A fitted model's guesses for possibly hypothetical materials (not calculations).

tetragonal Sc3Ti2Ga5 (P4/mmm, #123) by ML-r2SCAN meta-GGA -> bulk modulus 94 GPa
La42S19Se39 glass by ML-r2SCAN+rVV10 (remark: a learned potential made the glass) -> Young's modulus 49 GPa
cubic LaCu3Al2Ta2Ba12 (Pn-3, #201) by ML-r2SCAN meta-GGA -> bulk modulus 19 GPa
I4/mmm Tb2O2Te(101) on I4/mmm Ba2SnO4(001) by ML-r2SCAN+rVV10 (remark: this method failed a lab check) -> work of separation 1.1 J/m²
Ag3SbSe2S2 (Pmn21) by ML-HSE06 hybrid DFT -> predicted band gap 1.0 eV
HfSiO4 with a crystalline Ta3Al overlayer, with 7 O/nm² at the interface by ML-r2SCAN meta-GGA (remark: a learned potential made the glass) -> unrelaxed work of separation 1.4 J/m²
cubic Mn4Ga3Sn (Im-3m, #229) by ML-r2SCAN meta-GGA -> shear modulus 44 GPa
HgZnTe (37.5% Hg)/In0.875Al0.125As0.75Sb0.25 interface (substrate: GaSb(110)) by ML-HSE06 with spin–orbit coupling (remark: this method failed a lab check) -> hole barrier from the first layer into the second 0.0 eV
Sr2MnMoO6 (Fm-3m), (111) surface by ML-r2SCAN+U -> surface energy 1.1 J/m2
orthorhombic Nd3S2Cl5 (Pnma, #62), H interstitial (H_{i}) by an ML model of the study of a defect (r2SCAN+rVV10, against HSE06's band edges) (remark: further charges may be stable) -> defect's formation energy in mid-gap, under the growth that favours it 1.5 eV
Mg dissolved in Mo at 500 K by ML-r2SCAN meta-GGA -> free energy of segregation to grain boundaries -0.5 eV
Hf4Zn2Al5 (P2/m) by ML-r2SCAN meta-GGA -> plasma frequency 3.1 eV
triclinic KLiZnGeSe2S2 (P-1, #2) by ML-r2SCANh -> static dielectric constant 8
Si0.79Zr0.21OxNy glass (N/(N+O) = 0.37) by ML-r2SCAN+rVV10 (remark: a learned potential made the glass) -> Young's modulus 126 GPa
SiGe (43.75% Ge)/SiGe (6.25% Ge) interface (substrate: Ge(001)) by ML-HSE06 with spin–orbit coupling (remark: this method failed a lab check) -> electron barrier from the first layer into the second -0.3 eV
CaSr2Pt9 (P4/mmm) by ML-r2SCAN meta-GGA -> plasma frequency 4.2 eV
monoclinic MgSnAs2 (Cm, #8), for T = 300 K by ML-r2SCAN+rVV10 -> isotopically pure lattice thermal conductivity 13 W/(m K)
orthorhombic IrSiS (Pbca, #61), As incorporated on the S sublattice (As_{S}), defect formation energy minimized over growth conditions by ML-r2SCAN with HSE06 band edges (remark: further charges may be stable) -> formation energy with Fermi level in mid gap 0.9 eV
orthorhombic Ba2Sc2Mg15 (Imma, #74) by ML-DFT (PBEsol) -> shear modulus 20 GPa
cubic CaCu2 (Fd-3m, #227), (111) surface plane by ML-RPBE -> adsorption energy of CH3 by RPBE 0.5 eV
orthorhombic BaBeSiO4 (Pmmn, #59), (101) surface plane by ML-r2SCAN meta-GGA -> surface energy 0.9 J/m2
monoclinic Ca2Mg4Br3N3 (P2/c, #13), for T = 300 K by ML-r2SCAN+rVV10 -> isotopically pure lattice thermal conductivity 3 W/(m K)
orthorhombic Cs2SiCl4 (Pnma, #62) by ML-r2SCAN+rVV10 -> shear modulus 6 GPa
monoclinic K2Hg3Se4 (C2/c, #15) by ML-r2SCAN meta-GGA -> electronic permittivity by r2SCAN 6.2
hexagonal La2PdAg2 (P6_3/mmc, #194), (10-10) surface plane by ML-r2SCAN meta-GGA -> surface energy 0.9 J/m2
monoclinic Al2Ti5O13 (P2/m, #10) by ML-r2SCANh (remark: without LO-TO splitting) -> highest zone-center phonon 899 cm-1
La5V3Te13 (P63/m) by ML-r2SCAN meta-GGA -> formation energy -1.3 eV/atom
hexagonal RaMnH9 (P6_3/mmc, #194), (11-24) surface plane by ML-r2SCAN meta-GGA -> ionization potential 6.1 eV
tetragonal Sr4MgAu (I4/mmm, #139), (112) surface plane by ML-r2SCAN meta-GGA -> work function 2.6 eV
Fm-3m Co(100) on R-3m RbTmO2(10-11) by ML-r2SCAN+rVV10 (remark: this method failed a lab check) -> work of separation 0.7 J/m²
rhombohedral Sc3V3Co6Ge2Pt3 (R3m, #160), (11-20) surface plane by ML-r2SCAN meta-GGA -> work function 4.1 eV
Sn0.39Zn0.33Ga0.28O1.53 glass by ML-r2SCAN+rVV10 (remark: a learned potential made the glass) -> Young's modulus 117 GPa